Approximate values from a learned model for materials that may not exist (not calculations)

crystal & symmetry & functional & remark & estimated E$_g$^SOC [eV] \\
\hline
monoclinic BaLiCrTe$_3$ & P2$_1$/m, #11 & ML-r²SCAN+rVV10 & - & 0.26 \\
hexagonal Mg$_5$AgPb$_3$ & P6$_3$/mcm, #193 & ML-r2SCAN meta-GGA & - & 0.00 \\
monoclinic K$_2$MnSc$_5$Ta$_2$W$_6$O$_{32}$ & P2, #3 & ML-r2SCAN meta-GGA & - & 0.47 \\
tetragonal Cs$_5$BrI$_4$ & I4/m, #87 & ML-HSE06 hybrid DFT & - & 4.78 \\
tetragonal K$_8$PbO$_6$ & I$\bar{4}$2m, #121 & ML-r²SCAN+rVV10 & - & 1.65 \\
La5Ga2Cu3Te3Se9 & Pmma & ML-HSE06 hybrid DFT & - & 1.31 \\
Zn2FeI6 & C2/m & ML-r²SCAN+U+rVV10 & - & 2.32 \\
monoclinic YAuOSe & P2$_1$, #4 & ML-HSE06 hybrid DFT & - & 2.50 \\
Ba2CeCu2Se5 & C2/m & ML-HSE06 hybrid DFT & - & 1.01 \\
Ba2ZnIn2Ga3Sn2 & P42/nnm & ML-r2SCAN meta-GGA & - & 0.00 \\
monoclinic Sc$_4$Sb$_2$AsTe & P2/m, #10 & ML-r2SCAN meta-GGA & - & 0.00 \\
Sr3Yb2O5Te & P4/mmm & ML-r2SCAN meta-GGA & - & 0.05 \\
monoclinic YInSn$_2$ & P2$_1$/m, #11 & ML-r2SCAN meta-GGA & - & 0.00 \\
triclinic Na$_3$KMo$_6$Se$_8$ & P$\bar{1}$, #2 & ML-HSE06 hybrid DFT & - & 1.76 \\
Nd3GdNb4O16 & P21/c & ML-r2SCAN meta-GGA & 4f levels left out & 3.91 \\
Bi2HfTiO7 & P41 & ML-r²SCANh & - & 3.49 \\
tetragonal Cr$_4$NbIr$_5$ & P4/mmm, #123 & ML-r2SCAN meta-GGA & - & 0.00 \\
rhombohedral Ge$_6$C & R$\bar{3}$m, #166 & ML-HSE06 hybrid DFT & - & 0.13 \\
KTlSnF6 & P-31c & ML-HSE06 hybrid DFT & - & 5.46 \\
triclinic C$_{34}$H$_{18}$O$_{20}$Sr$_5$ & P$\bar{1}$, #2 & ML-HSE06 hybrid DFT & - & 4.70 \\
monoclinic AcScGe$_2$S$_7$ & P2$_1$/c, #14 & ML-HSE06 hybrid DFT & - & 3.11 \\
HoLaCrZn2 & Imm2 & ML-r2SCAN meta-GGA & 4f levels left out & 0.00 \\
orthorhombic lanthanum(III) oxide & Pnma, #62 & ML-HSE06 hybrid DFT & - & 4.11 \\
orthorhombic LaN$_2$F$_5$ & Immm, #71 & ML-r²SCAN+rVV10 & - & 3.94 \\